Rough figures, taken from calculations and perturbed at random.

The approximate r²SCAN+rVV10 with HSE06 band edges data give the valence band lineup (bottom layer measured from the top layer) for the MgCl$_{2}$/HfSe$_{2}$ vdW heterojunction (remark: this method failed a lab check: barrier for holes) as about 3.56 eV.
Within approximate r²SCAN+rVV10 with HSE06 band edges, the Schottky barrier Φ$_{p}$ for monoclinic Ta$_{2}$O$_{5}$(100) contacted by tetragonal Sn(100) (remark: this method failed a lab check: a barrier's change between two metals on one substrate) comes to 4.15 eV.
If approximate r2SCAN is used for tin replacing germanium or silicon at the interface between the Ge layer and the Si$_{0.25}$Ge$_{0.75}$(001) substrate (1.59·10¹⁴ at./cm²) (remark: the alloy is an ordered stand-in), the resulting shift in band alignment of germanium with respect to Si$_{0.25}$Ge$_{0.75}$ is about 0.0 eV.
In the approximate HSE06 description of a Sb–As defect pair (Sb$_\text{Ge}$–As$_\text{Ge}$) in Ge, the metastable trap level E$_{t}$ − E$_{v}$ (+/0) is 0.22 eV.
The segregation energy from bulk Ge that approximate HSE06 assigns to indium replacing germanium or silicon at the interface between the Ge layer and the Si$_{0.25}$Ge$_{0.75}$(001) substrate (1.59·10¹⁴ at./cm²) (remark: the alloy is an ordered stand-in) is about 0.1 eV.
The Schottky barrier Φ$_{p}$ for a NiSb$_{2}$/AlGaN$_{2}$(10-10) Schottky junction (remark: this method failed its lab check), according to approximate r²SCAN with HSE06 band edges, is 1.9 eV.
Note on the junction between Zn$_{0.75}$Mg$_{0.25}$S$_{0.4375}$Te$_{0.5625}$ and Cd$_{0.6875}$Mg$_{0.3125}$S$_{0.75}$Te$_{0.25}$, coherently strained to (001)-oriented InP: conduction band lineup (second layer measured from the first layer) with approximate HSE06+SOC is about -0.93 eV.
The approximate r²SCAN+rVV10 with HSE06 band edges prediction for the valence band lineup (bottom layer measured from the top layer) of the HfS$_{2}$/BiTeCl vdW heterojunction (remark: this method failed a lab check: barrier for holes) is -0.40 eV.
For the junction between In$_{0.0625}$Al$_{0.9375}$As$_{0.6875}$P$_{0.3125}$ and AlAs, coherently strained to (001)-oriented GaAs, the valence band lineup (first layer measured from the second layer) at the approximate HSE06+SOC level of theory is -0.1 eV.
For the Schottky barrier Φ$_{n}$ for P63/mmc NiAs(10-10) on R-3m CuRhO2(01-12) (remark: this method failed a lab check: a barrier's change between two metals on one substrate), the approximate r²SCAN+rVV10 with HSE06 band edges value is about 0.81 eV.
If you need the ΔE vs. main interface site (Si site, Si$_{0.5}$Ge$_{0.5}$ atomic layer 1) for Mg in place of Ge or Si at the interface of Si0.5Ge0.5 on Ge(001) (1.55×10¹⁴ per cm²) (remark: the alloy is an ordered stand-in), approximate r2SCAN gives about 0.2 eV.
Question: For diffusion of Be-site Cd via Be vacancies in wurtzite BeO (q = -2), what is the migration barrier within the (0 0 1) plane in approximate r2SCAN? Answer: 2.1 eV.
Estimated trap level E$_{t}$ − E$_{v}$ (-/2-) for a Nb–Ge defect pair (Nb$_\text{Zr}$–Ge$_\text{Zr}$) in monoclinic ZrO$_{2}$ (P2$_{1}$/c, No. 14) (approximate r2SCAN): 3.72 eV.
